Machine-learning estimates, not calculations

S on interstitial sites, q = +2 in GaAs (zinc-blende) was studied in surrogate r2SCAN, where its migration energy equals 1.25 eV.

Within ML-predicted HSE06, an In_Al substitution paired with a La atom occupying an Al site in θ-Al2O3 (remark: shallow levels aren't counted) is found to have a +1/0 charge-state transition energy above the VBM of 0.64 eV.